Learned estimates of DFT results for possibly hypothetical materials:

ML-r²SCAN+rVV10 run on BaSnO₂Te (No. 123) finished: predicted energy band gap = 0.00 eV
ML-r²SCAN+U run on Ru(TeO₃)₂ (No. 14) finished: predicted energy band gap = 0.75 eV
ML-r2SCAN run on LiNi₄N (No. 191) finished: predicted energy band gap = 0.00 eV
ML-r2SCAN run on AgGa₄ (No. 71) finished: predicted energy band gap = 0.00 eV
ML-r2SCAN run on ScPd2Au6 (C2/m) finished: predicted energy band gap = 0.00 eV
ML-r2SCAN run on GaCu₅OsPt₈ (No. 25) finished: predicted energy band gap = 0.00 eV
ML-r2SCAN run on CaCoSn2IrPt4 (P-3) finished: predicted energy band gap = 0.00 eV
ML-r²SCAN+rVV10 run on Sr3Au2Zn2Sb4 (P-3m1) finished: predicted energy band gap = 0.00 eV